Compound  Method  Remark  Result
GaAs/In₀.₄₃₇₅Al₀.₅₆₂₅As₀.₁₈₇₅P₀.₈₁₂₅ heterostructure grown on GaAs(001)  ML-HSE06 + SOC  this method failed a lab check  band offset CBM(In₀.₄₃₇₅Al₀.₅₆₂₅As₀.₁₈₇₅P₀.₈₁₂₅) − CBM(GaAs) 0.1 eV
GaAs/InAs₀.₈₇₅Sb₀.₁₂₅ heterostructure grown on GaAs(001)  ML-HSE06 + SOC  this method failed a lab check  band offset CBM(InAs₀.₈₇₅Sb₀.₁₂₅) − CBM(GaAs) -0.6 eV
In₀.₇₅Ga₀.₂₅As/In₀.₄₃₇₅Ga₀.₅₆₂₅P heterostructure grown on GaAs(001)  ML-HSE06 + SOC  this method failed a lab check  band offset CBM(In₀.₄₃₇₅Ga₀.₅₆₂₅P) − CBM(In₀.₇₅Ga₀.₂₅As) 0.7 eV
AlAs₀.₂₅Sb₀.₇₅/In₀.₃₁₂₅Al₀.₆₂₅Ga₀.₀₆₂₅Sb heterostructure grown on GaSb(001)  ML-HSE06 + SOC  this method failed a lab check  band offset CBM(In₀.₃₁₂₅Al₀.₆₂₅Ga₀.₀₆₂₅Sb) − CBM(AlAs₀.₂₅Sb₀.₇₅) 0.2 eV
In0.6875Al0.3125P/In0.625Al0.375As0.6875P0.3125 on CdS0.4375Se0.5625(110)  ML-HSE06 + SOC  this method failed a lab check  band offset CBM(In₀.₆₂₅Al₀.₃₇₅As₀.₆₈₇₅P₀.₃₁₂₅) − CBM(In₀.₆₈₇₅Al₀.₃₁₂₅P) -0.1 eV
Al₀.₁₂₅Ga₀.₈₇₅As/In₀.₉₃₇₅Al₀.₀₆₂₅As₀.₆₂₅P₀.₃₇₅ heterostructure grown on InAs(001)  ML-HSE06 + SOC  this method failed a lab check  band offset CBM(In₀.₉₃₇₅Al₀.₀₆₂₅As₀.₆₂₅P₀.₃₇₅) − CBM(Al₀.₁₂₅Ga₀.₈₇₅As) 0.0 eV
AlAs₀.₃₇₅Sb₀.₆₂₅/Si heterostructure grown on GaSb(001)  ML-HSE06 + SOC  this method failed a lab check  band offset CBM(Si) − CBM(AlAs₀.₃₇₅Sb₀.₆₂₅) -1.1 eV
AlAs₀.₆₂₅Sb₀.₃₇₅/Al₀.₆₈₇₅Ga₀.₃₁₂₅As₀.₃₇₅P₀.₆₂₅ heterostructure grown on GaAs(001)  ML-HSE06 + SOC  this method failed a lab check  band offset CBM(Al₀.₆₈₇₅Ga₀.₃₁₂₅As₀.₃₇₅P₀.₆₂₅) − CBM(AlAs₀.₆₂₅Sb₀.₃₇₅) -0.1 eV
In0.5625Al0.4375P/Zn0.9375Mg0.0625Se on Ge(110)  ML-HSE06 + SOC  this method failed a lab check  band offset CBM(Zn₀.₉₃₇₅Mg₀.₀₆₂₅Se) − CBM(In₀.₅₆₂₅Al₀.₄₃₇₅P) -0.1 eV
GaN/Mg₀.₃₁₂₅Zn₀.₆₈₇₅O heterostructure grown on GaN(0001)  ML-HSE06 + SOC  this method failed a lab check  band offset CBM(Mg₀.₃₁₂₅Zn₀.₆₈₇₅O) − CBM(GaN) 0.0 eV
Zn₀.₃₁₂₅Cd₀.₆₈₇₅S/Hg₀.₁₂₅Zn₀.₈₇₅S heterostructure grown on GaAs(110)  ML-HSE06 + SOC  this method failed a lab check  band offset CBM(Hg₀.₁₂₅Zn₀.₈₇₅S) − CBM(Zn₀.₃₁₂₅Cd₀.₆₈₇₅S) 0.2 eV
Al₀.₅Ga₀.₅As/In₀.₀₆₂₅Al₀.₆₂₅Ga₀.₃₁₂₅As heterostructure grown on AlAs₀.₆₈₇₅P₀.₃₁₂₅(001)  ML-HSE06 + SOC  this method failed a lab check  band offset CBM(In₀.₀₆₂₅Al₀.₆₂₅Ga₀.₃₁₂₅As) − CBM(Al₀.₅Ga₀.₅As) -0.1 eV